Calculated results with some random noise added

Q: What does approximate HSE06 give for the (C$_\text{Al}$ + Zr$_\text{Al}$) complex in alpha-Al$_{2}$O$_{3}$ (remark: C_Al–Zr_Al(-3) has rearranged away from the named sites; the host may rearrange around C_Al–Zr_Al(-3); the host may rearrange around C_Al(-3))?
A: The binding energy E$_{b}$ ((C$_\text{Al}$–Zr$_\text{Al}$)$^{3-}$ formed from C$_\text{Al}^{3-}$ + Zr$_\text{Al}^{0}$, positive = bound) is 2.85 eV.